ZnKP3O9 in P-6c2 was studied in ML-r²SCAN, where its electron mass (in the ab plane) equals 0.52 m_e.

Within ML-r²SCAN, Co2SrPu2O7 in I4/mmm is found to have an electron mass (in the ab plane) of 11.7 m_e.

Within ML-r²SCAN, Ba3Zr2Sn2S3O19 in I4/mmm is found to have an electron mass (in the ab plane) of 1.28 m_e.

NiMgK2F6 in P4/mmm was studied in ML-r²SCAN, where its electron mass (in the ab plane) equals 5.2 m_e.

KGeIn in P63mc was studied in ML-r2SCAN+rVV10, where its electron mass (in the ab plane) equals 0.082 m_e.

Within ML-r2SCAN+rVV10, ScMgLiTe3 in P6322 is found to have an electron mass (in the ab plane) of 0.82 m_e.

Within ML-r2SCAN+rVV10, Lu2CI2 in P-3m1 is found to have an electron mass (in the ab plane) of 0.288 m_e.

Within ML-r2SCAN+rVV10, Rb2MgTe2 in I4/mmm is found to have an electron mass (in the ab plane) of 0.256 m_e.

TlRbS2 in I4/mcm was studied in ML-r2SCAN+rVV10, where its electron mass (in the ab plane) equals 0.44 m_e.

Within ML-r²SCAN, Rb2SnB2O6 in R-3m is found to have an electron mass (in the ab plane) of 0.51 m_e.

VScLiCl6 in P-31c was studied in ML-r2SCAN+U, where its electron mass (in the ab plane) equals 8.3 m_e.

Ag2Ra2AsPS8 in I-4 was studied in ML-r2SCAN+rVV10, where its electron mass (in the ab plane) equals 1.34 m_e.

Within ML-r²SCAN, Be2SrCs2F8 in R-3m is found to have an electron mass (in the ab plane) of 0.52 m_e.

Pu2CaLi2O7 in I4/mmm was studied in ML-r²SCAN, where its electron mass (in the ab plane) equals 4.6 m_e.

CdLaAsO in R-3m was studied in ML-r²SCAN, where its electron mass (in the ab plane) equals 0.45 m_e.

AgTmTe2Se6 in P-31c was studied in ML-r2SCAN+rVV10, where its electron mass (in the ab plane) equals 0.52 m_e.

Within ML-r²SCAN, Ba2LaCu2InO7 in R-3m is found to have an electron mass (in the ab plane) of 2.79 m_e.

CdSiN2 in I-42d was studied in ML-r²SCAN, where its electron mass (in the ab plane) equals 0.281 m_e.

BaSrCaCl6 in P-3m1 was studied in ML-r²SCAN, where its electron mass (in the ab plane) equals 0.71 m_e.

ZrCd5Te5SO in P3m1 was studied in ML-r2SCAN+rVV10, where its electron mass (in the ab plane) equals 0.38 m_e.

Within ML-r2SCAN+rVV10, KTlBr2 in P4/mmm is found to have an electron mass (in the ab plane) of 0.32 m_e.

PbCu3ZnNb4O15 in P-3m1 was studied in ML-r²SCAN, where its electron mass (in the ab plane) equals 4.1 m_e.

InAsS4 in P-42c was studied in ML-r2SCAN+rVV10, where its electron mass (in the ab plane) equals 1.00 m_e.

HfCs2S4 in I4/mmm was studied in ML-r²SCAN, where its electron mass (in the ab plane) equals 0.41 m_e.